Learned estimates of DFT results for real and hypothetical materials (not calculations):

Si₀.₁₂₅Ge₀.₈₁₂₅Sn₀.₀₆₂₅/Hg₀.₀₆₂₅Zn₀.₇₅Cd₀.₁₈₇₅S₀.₂₅Se₀.₇₅ interface (substrate: GaAs₀.₈₇₅P₀.₁₂₅(001)); ML-HSE06 + SOC (remark: this method failed a lab check); CBM of Hg₀.₀₆₂₅Zn₀.₇₅Cd₀.₁₈₇₅S₀.₂₅Se₀.₇₅ relative to Si₀.₁₂₅Ge₀.₈₁₂₅Sn₀.₀₆₂₅: -0.21 eV
GaAs0.25P0.75/Al0.8125Ga0.1875P on GaAs(001); ML-HSE06 + SOC (remark: this method failed a lab check); CBM of Al₀.₈₁₂₅Ga₀.₁₈₇₅P relative to GaAs₀.₂₅P₀.₇₅: -0.37 eV
Al₀.₃₁₂₅Ga₀.₆₈₇₅As/Al₀.₀₆₂₅Ga₀.₉₃₇₅As interface (substrate: In₀.₅Al₀.₅P(001)); ML-HSE06 + SOC (remark: this method failed a lab check); CBM of Al₀.₀₆₂₅Ga₀.₉₃₇₅As relative to Al₀.₃₁₂₅Ga₀.₆₈₇₅As: -0.21 eV
Si₀.₉₆₈₇₅Sn₀.₀₃₁₂₅/Si₀.₁₂₅Ge₀.₈₇₅ interface (substrate: GaAs(110)); ML-HSE06 + SOC (remark: this method failed a lab check); CBM of Si₀.₁₂₅Ge₀.₈₇₅ relative to Si₀.₉₆₈₇₅Sn₀.₀₃₁₂₅: 0.42 eV
In0.4375Ga0.5625As/In0.3125Ga0.6875As0.5625Sb0.4375 on In0.9375Ga0.0625As(110); ML-HSE06 + SOC (remark: this method failed a lab check); CBM of In₀.₃₁₂₅Ga₀.₆₈₇₅As₀.₅₆₂₅Sb₀.₄₃₇₅ relative to In₀.₄₃₇₅Ga₀.₅₆₂₅As: 0.37 eV
In₀.₆₂₅Al₀.₃₁₂₅Ga₀.₀₆₂₅As/AlAs interface (substrate: GaAs(001)); ML-HSE06 + SOC (remark: this method failed a lab check); CBM of AlAs relative to In₀.₆₂₅Al₀.₃₁₂₅Ga₀.₀₆₂₅As: 0.27 eV
In₀.₉₃₇₅Ga₀.₀₆₂₅As/In₀.₂₅Al₀.₇₅Sb interface (substrate: In₀.₂₅Ga₀.₇₅As(001)); ML-HSE06 + SOC (remark: this method failed a lab check); CBM of In₀.₂₅Al₀.₇₅Sb relative to In₀.₉₃₇₅Ga₀.₀₆₂₅As: 0.79 eV
In₀.₅Al₀.₀₆₂₅Ga₀.₄₃₇₅As/Al₀.₈₇₅Ga₀.₁₂₅As interface (substrate: GaAs(110)); ML-HSE06 + SOC (remark: this method failed a lab check); CBM of Al₀.₈₇₅Ga₀.₁₂₅As relative to In₀.₅Al₀.₀₆₂₅Ga₀.₄₃₇₅As: 0.41 eV
In₀.₉₃₇₅Ga₀.₀₆₂₅As/In₀.₈₁₂₅Ga₀.₁₈₇₅As interface (substrate: GaSb(001)); ML-HSE06 + SOC (remark: this method failed a lab check); CBM of In₀.₈₁₂₅Ga₀.₁₈₇₅As relative to In₀.₉₃₇₅Ga₀.₀₆₂₅As: 0.02 eV
In0.5Ga0.5P/Al0.4375Ga0.5625As0.1875Sb0.8125 on InP(001); ML-HSE06 + SOC (remark: this method failed a lab check); CBM of Al₀.₄₃₇₅Ga₀.₅₆₂₅As₀.₁₈₇₅Sb₀.₈₁₂₅ relative to In₀.₅Ga₀.₅P: 0.50 eV
GaAs0.75P0.25/GaAs0.6875P0.3125 on Al0.75Ga0.25P(001); ML-HSE06 + SOC (remark: this method failed a lab check); CBM of GaAs₀.₆₈₇₅P₀.₃₁₂₅ relative to GaAs₀.₇₅P₀.₂₅: 0.00 eV
Zn0.5Mg0.5S0.0625Se0.9375/Al0.3125Ga0.6875As0.9375Sb0.0625 on AlAs(001); ML-HSE06 + SOC (remark: this method failed a lab check); CBM of Al₀.₃₁₂₅Ga₀.₆₈₇₅As₀.₉₃₇₅Sb₀.₀₆₂₅ relative to Zn₀.₅Mg₀.₅S₀.₀₆₂₅Se₀.₉₃₇₅: 0.03 eV
GaSb/In₀.₁₂₅Al₀.₈₇₅As₀.₀₆₂₅Sb₀.₉₃₇₅ interface (substrate: Al₀.₈₇₅Ga₀.₁₂₅Sb(001)); ML-HSE06 + SOC (remark: this method failed a lab check); CBM of In₀.₁₂₅Al₀.₈₇₅As₀.₀₆₂₅Sb₀.₉₃₇₅ relative to GaSb: 0.56 eV
GaP0.4375Sb0.5625/Al0.0625Ga0.9375Sb on In0.25Ga0.75As(001); ML-HSE06 + SOC (remark: this method failed a lab check); CBM of Al₀.₀₆₂₅Ga₀.₉₃₇₅Sb relative to GaP₀.₄₃₇₅Sb₀.₅₆₂₅: -0.06 eV
In₀.₁₈₇₅Al₀.₁₂₅Ga₀.₆₈₇₅As₀.₆₈₇₅P₀.₃₁₂₅/Si₀.₁₈₇₅Ge₀.₈₁₂₅ interface (substrate: GaAs(001)); ML-HSE06 + SOC (remark: this method failed a lab check); CBM of Si₀.₁₈₇₅Ge₀.₈₁₂₅ relative to In₀.₁₈₇₅Al₀.₁₂₅Ga₀.₆₈₇₅As₀.₆₈₇₅P₀.₃₁₂₅: -0.07 eV
In₀.₇₅Al₀.₂₅P/AlAs₀.₉₃₇₅P₀.₀₆₂₅ interface (substrate: GaAs(001)); ML-HSE06 + SOC (remark: this method failed a lab check); CBM of AlAs₀.₉₃₇₅P₀.₀₆₂₅ relative to In₀.₇₅Al₀.₂₅P: -0.08 eV
AlAs0.125P0.875/GaAs on Al0.5Ga0.5P(001); ML-HSE06 + SOC (remark: this method failed a lab check); CBM of GaAs relative to AlAs₀.₁₂₅P₀.₈₇₅: 0.52 eV
AlAs/GaP₀.₁₂₅Sb₀.₈₇₅ interface (substrate: InP(001)); ML-HSE06 + SOC (remark: this method failed a lab check); CBM of GaP₀.₁₂₅Sb₀.₈₇₅ relative to AlAs: 0.28 eV
Hg₀.₀₆₂₅Cd₀.₈₁₂₅Mg₀.₁₂₅S₀.₁₂₅Se₀.₈₇₅/In₀.₃₁₂₅Ga₀.₆₈₇₅Sb interface (substrate: InAs(001)); ML-HSE06 + SOC (remark: this method failed a lab check); CBM of In₀.₃₁₂₅Ga₀.₆₈₇₅Sb relative to Hg₀.₀₆₂₅Cd₀.₈₁₂₅Mg₀.₁₂₅S₀.₁₂₅Se₀.₈₇₅: 0.47 eV
Zn0.1875Cd0.8125S/Hg0.0625Mg0.9375S0.9375Te0.0625 on GaAs(001); ML-HSE06 + SOC (remark: this method failed a lab check); CBM of Hg₀.₀₆₂₅Mg₀.₉₃₇₅S₀.₉₃₇₅Te₀.₀₆₂₅ relative to Zn₀.₁₈₇₅Cd₀.₈₁₂₅S: 0.84 eV
GaAs₀.₆₈₇₅Sb₀.₃₁₂₅/AlAs₀.₅₆₂₅P₀.₄₃₇₅ interface (substrate: GaAs(001)); ML-HSE06 + SOC (remark: this method failed a lab check); CBM of AlAs₀.₅₆₂₅P₀.₄₃₇₅ relative to GaAs₀.₆₈₇₅Sb₀.₃₁₂₅: -0.20 eV
In₀.₁₂₅Ga₀.₈₇₅N/In₀.₀₆₂₅Al₀.₈₁₂₅Ga₀.₁₂₅N interface (substrate: GaN(0001)); ML-HSE06 + SOC (remark: this method failed a lab check); CBM of In₀.₀₆₂₅Al₀.₈₁₂₅Ga₀.₁₂₅N relative to In₀.₁₂₅Ga₀.₈₇₅N: 1.16 eV
InAs₀.₅P₀.₅/CdS₀.₈₁₂₅Se₀.₁₈₇₅ interface (substrate: Ge(110)); ML-HSE06 + SOC (remark: this method failed a lab check); CBM of CdS₀.₈₁₂₅Se₀.₁₈₇₅ relative to InAs₀.₅P₀.₅: -0.14 eV
In₀.₀₆₂₅Al₀.₅Ga₀.₄₃₇₅Sb/Hg₀.₅Cd₀.₅Se interface (substrate: In₀.₂₇Ga₀.₇₃As(001)); ML-HSE06 + SOC (remark: this method failed a lab check); CBM of Hg₀.₅Cd₀.₅Se relative to In₀.₀₆₂₅Al₀.₅Ga₀.₄₃₇₅Sb: -1.21 eV
AlAs/Al₀.₃₁₂₅Ga₀.₆₈₇₅As interface (substrate: Al₀.₅Ga₀.₅P(110)); ML-HSE06 + SOC (remark: this method failed a lab check); CBM of Al₀.₃₁₂₅Ga₀.₆₈₇₅As relative to AlAs: 0.39 eV
In₀.₁₈₇₅Al₀.₁₈₇₅Ga₀.₆₂₅N/Mg₀.₃₇₅Zn₀.₆₂₅O interface (substrate: GaN(0001)); ML-HSE06 + SOC (remark: this method failed a lab check); CBM of Mg₀.₃₇₅Zn₀.₆₂₅O relative to In₀.₁₈₇₅Al₀.₁₈₇₅Ga₀.₆₂₅N: 0.45 eV
AlAs₀.₇₅Sb₀.₂₅/InAs₀.₄₃₇₅P₀.₅₆₂₅ interface (substrate: GaAs(110)); ML-HSE06 + SOC (remark: this method failed a lab check); CBM of InAs₀.₄₃₇₅P₀.₅₆₂₅ relative to AlAs₀.₇₅Sb₀.₂₅: -0.29 eV
AlAs₀.₂₅Sb₀.₇₅/Hg₀.₃₁₂₅Mg₀.₆₈₇₅Se interface (substrate: GaSb(001)); ML-HSE06 + SOC (remark: this method failed a lab check); CBM of Hg₀.₃₁₂₅Mg₀.₆₈₇₅Se relative to AlAs₀.₂₅Sb₀.₇₅: -0.85 eV
AlAs₀.₈₁₂₅Sb₀.₁₈₇₅/Hg₀.₃₇₅Zn₀.₆₂₅Se interface (substrate: GaSb(001)); ML-HSE06 + SOC (remark: this method failed a lab check); CBM of Hg₀.₃₇₅Zn₀.₆₂₅Se relative to AlAs₀.₈₁₂₅Sb₀.₁₈₇₅: -0.81 eV
CdS/In₀.₃₇₅Ga₀.₆₂₅As₀.₈₇₅Sb₀.₁₂₅ interface (substrate: InP(001)); ML-HSE06 + SOC (remark: this method failed a lab check); CBM of In₀.₃₇₅Ga₀.₆₂₅As₀.₈₇₅Sb₀.₁₂₅ relative to CdS: -0.04 eV
In₀.₃₁₂₅Al₀.₆₈₇₅As₀.₃₇₅P₀.₆₂₅/MgS interface (substrate: In₀.₃₁₂₅Ga₀.₆₈₇₅As(110)); ML-HSE06 + SOC (remark: this method failed a lab check); CBM of MgS relative to In₀.₃₁₂₅Al₀.₆₈₇₅As₀.₃₇₅P₀.₆₂₅: 0.23 eV
ZnSe/In₀.₃₇₅Al₀.₆₂₅As interface (substrate: GaSb(001)); ML-HSE06 + SOC (remark: this method failed a lab check); CBM of In₀.₃₇₅Al₀.₆₂₅As relative to ZnSe: 0.18 eV